Approximate values from a learned model

Within ML-r²SCAN, Al5SnRu2 (space group Cmmm) is found to have a bulk elastic modulus of 133 GPa.

Within ML-PBEsol, cubic AlHfTi₂ (space group Fm3̄m) is found to have a bulk elastic modulus of 118 GPa.

Within ML-r²SCAN, Sr2Mo2O5 (space group I4/mmm) is found to have a bulk elastic modulus of 153 GPa.

C3H12Li2N6O7S (space group C2/c) was studied in ML-r2SCAN+rVV10, where its bulk elastic modulus equals 28.0 GPa.

rhombohedral Mn₃CeRa₄O₁₂ (space group R3̄m) was studied in ML-r²SCAN, where its bulk elastic modulus equals 115 GPa.

rhombohedral Sn₄Cu₂Rh (space group R3̄m) was studied in ML-r²SCAN, where its bulk elastic modulus equals 97 GPa.

monoclinic SnNi₂Zr₂Sb (space group Cm) was studied in ML-r2SCAN+rVV10, where its bulk elastic modulus equals 137 GPa.

Within ML-r²SCAN, trigonal Zn₃Be₄Ca₃Si₄C₄ (space group P3̄1m) is found to have a bulk elastic modulus of 104 GPa.